Surrogate-model predictions

formula	case	functional	remark	result
sinoite (Si2N2O)	substitutional N on the O site and the Cd-on-Si substitution on neighbouring sites	ML-HSE06	shallow levels aren't counted	-2/-3 ionization level above the VBM 4 eV
wurtzite GaN	Cu on the Ga sublattice adjacent to As on the N sublattice	ML-estimated HSE06	shallow levels aren't counted	+1/0 ionization level above the VBM 0.41 eV
zinc-blende BAs	tin atom occupying a boron site next to tin in place of one boron atom	ML-estimated HSE06	shallow levels aren't counted	ε(+2/+1) above the valence band maximum 1.72 eV
bixbyite In2O3	C on the O site paired with an extra, interstitial Li atom	ML-predicted HSE06	shallow levels aren't counted	+7/+5 charge-state transition energy above the VBM 1.1 eV